Surrogate-model predictions

orthorhombic Ni3B(010)/monoclinic HfO2(10-1) was studied in ML-predicted r²SCAN+rVV10 (remark: this method failed a lab check: work of separation), where its work of separation per unit area equals 1.71 J m⁻².

Within ML-predicted r²SCAN+rVV10, tetragonal V8N(110)/cubic Pd16S7(110) is found to have a work of separation per unit area of 4.98 J m⁻².

hexagonal Be(0001)/fcc Au(100) was studied in ML-predicted r²SCAN+rVV10, where its work of separation per unit area equals 3.01 J m⁻².

Within ML-predicted r²SCAN+rVV10, cubic YPt3(100)/L12 ScRh3(111) is found to have a work of separation per unit area of 4.16 J m⁻².

Within ML-predicted r²SCAN+rVV10, Pm-3m SrMg(110) on P42/mnm MgH2(110) (remark: this method failed a lab check: work of separation) is found to have a work of separation per unit area of 0.83 J m⁻².

Within ML-predicted r²SCAN+rVV10, rhombohedral GaF3(01-12)/monoclinic TaON(100) is found to have a work of separation per unit area of 1.96 J m⁻².

Within ML-predicted r²SCAN+rVV10, monoclinic TaSb2(20-1)/cubic LaS(100) is found to have a work of separation per unit area of 1.47 J m⁻².

cubic MgPd(100)/cubic HoTe(100) was studied in ML-predicted r²SCAN+rVV10, where its work of separation per unit area equals 2.14 J m⁻².

Within ML-predicted r²SCAN+rVV10, Mg(0001) on CaO(110) (rock salt structure) (remark: this method failed a lab check: a work of adhesion's change between two substrates) is found to have an interface separation energy of 1.32 J m⁻².

hexagonal Ti(0001)/orthorhombic MoP2(010) was studied in ML-predicted r²SCAN+rVV10, where its work of separation per unit area equals 4.61 J m⁻².

I4/mcm Hf2Ge(112) on P6/mmm HfB2(0001) was studied in ML-predicted r²SCAN+rVV10, where its work of separation per unit area equals 4.97 J m⁻².

cubic BaMoO3(100)/cubic CaSe(100) was studied in ML-predicted r²SCAN+rVV10 (remark: this method failed a lab check: work of separation), where its work of separation per unit area equals 1.73 J m⁻².

Within ML-predicted r²SCAN+rVV10, orthorhombic ZrSi(111)/orthorhombic Ni3B(010) is found to have a work of separation per unit area of 4.27 J m⁻².

Within ML-predicted r²SCAN+rVV10, Al3Sc(111) on top of Zr-terminated SrZrO3(010) (remark: this method failed a lab check: a work of adhesion's change between two substrates) is found to have an interface separation energy of 1.37 J m⁻².

hexagonal Zr(0001)/orthorhombic LaInO3(100) was studied in ML-predicted r²SCAN+rVV10 (remark: this method failed a lab check: work of separation), where its work of separation per unit area equals 3.7 J m⁻².

rhombohedral CaPtF6(01-12)/chalcopyrite AgGaTe2(101) was studied in ML-predicted r²SCAN+rVV10, where its work of separation per unit area equals 0.4 J m⁻².